Approximate values from a learned model (not simulated directly).

[ML-r²SCAN with HSE06 band edges] YOF [P4/nmm], Au on Y's site, in the growth that favours it most (remark: further charges may be stable): midgap formation energy = 2.10 eV
[ML-r2SCAN] NiCo [P2/m]: ω_p = 6.98 eV
[ML-r²SCAN with HSE06 band edges] Be4B–Si(100) interface, with interfacial Ge (remark: this method failed a lab check): barrier height Φ_Bn = 0.42 eV
[ML-r²SCAN+rVV10] triclinic lanthanum sesquitelluride [P-1]: effective mass (holes) = 0.88 mₑ
[ML-r2SCAN] fcc metallic rhodium, dilute Mn impurity: heat of solution with respect to the pure elemental solute = -0.84 eV
[ML-r2SCAN] orthorhombic YIn2GaN [Cmcm], (023) surface: work function φ = 3.84 eV
[ML-r2SCAN] Tl in the Cu matrix (T = 850 K): ΔG_seg at grain boundaries = -0.72 eV
[ML-HSE06 + spin-orbit coupling] ZnS0.25Te0.75/GaAs0.6875Sb0.3125, pseudomorphic on InP(001) (remark: this method failed a lab check): band offset CBM(GaAs0.6875Sb0.3125) − CBM(ZnS0.25Te0.75) = -0.65 eV
[ML-PBEsol+U] tetragonal Fr5MnZrNbO5F6 [P4]: static relative permittivity = 30.1
[ML-r2SCAN] La2Ni3–AlAs(001) interface: interfacial energy per unit area (γ_int) = -1.17 J/m2
[ML-r²SCAN+rVV10] I41/amd MoB(001) on Fm-3m Cu(100) (remark: this method failed a lab check): W_sep = 3.66 J/m2
[ML-HSE06] Y6ThMg3CN [P3]: predicted electronic band gap = 0.00 eV
[ML-vdW-DF-cx] SrSiSb [P4/nmm]: predicted electronic band gap = 0.00 eV
[ML-HSEsol] cubic niobia [Fm-3m]: predicted electronic band gap = 3.60 eV
[ML-r2SCAN] triclinic Ti5C4N [P-1]: electron-phonon resistivity at 300 K = 15.8 μΩ cm
[ML-r2SCAN] monoclinic Ag6BiAu3F25 [P21/c], 300 K: lattice thermal conductivity κ_l in the absence of isotopic disorder = 0.79 W/m·K